ML-r2SCAN+rVV10 gives monoclinic Zr₄PTe₅ (C2/m, no. 12) a permittivity at 633 nm (ε2) of 15.7. ML-DFT-r2SCAN gives Na3KAg2H6 (P-3m1) an electron mass (along c) of 0.87 m_e. ML-r2SCAN+rVV10 shifted to the HSE06 gap gives Ba3In2Sb4 (C2/c) an onset of direct absorption at 10 per μm of 1.78 eV. ML-r2SCAN+rVV10 gives trigonal Cs₅Re₃H₆Br₄Cl₃₂ (P-3m1, no. 164) a net moment of 0.021 μB/atom. ML-r2SCAN+U gives rhombohedral CoAl₂Sb₂(PO₄)₆ (R-3, no. 148) a distance to the next conduction band of its spin of 0.13 eV. ML-r2SCAN+rVV10 gives tetragonal Fr₂OsBr₂F₄ (I4/mmm, no. 139) a distance to the next conduction band of its spin of 0.02 eV. ML-DFT-r2SCAN gives monoclinic CdV₆S₁₂ (P2₁/m, no. 11) a magnetisation of 0.234 T. ML-r2SCAN with HSE06 band edges gives a scandium interstitial (Scᵢ) in rhombohedral Sc₃VAs₂O₁₂ (R-3, no. 148) (under the most favorable growth conditions for the defect) (remark: further charges may be stable) a formation energy with Fermi level at valence band top (charge +1) of 2.50 eV. ML-DFT-r2SCAN gives triclinic Gd₂AsO₂Se₂ (P-1, no. 2) a magnetisation of 0.000 T. ML-DFT-r2SCAN gives tetragonal SnAuGe (P4/mcc, no. 124) a permittivity at 633 nm (ε1) of -23.8. ML-DFT-r2SCAN predicts that tetragonal Ta₃NbOs₁₂ (P4/mmm, no. 123) has a cohesive energy of 7.95 eV/atom. ML-r2SCAN+rVV10 gives monoclinic SrCa₂SnTe₄ (P2/m, no. 10) a Debye temperature of the mean phonon frequency of 203 K. ML-DFT-r2SCAN predicts that tetragonal CsGaC₉Te₂ (I-4m2, no. 119) has a Poisson ratio of 0.239. ML-DFT-r2SCAN predicts that monoclinic Ca₁₂Sc₄Al₃In₁₅Co (C2/m, no. 12) has a volume of 26.0 Å³/atom. ML-DFT-r2SCAN predicts that Mg4MnTi3 (P4/mmm) has a daylight through a 10 nm film of 21.0 %. ML-DFT-r2SCAN gives SrMgAu (Pnma) an interband ε2 (5 eV) of 3.66.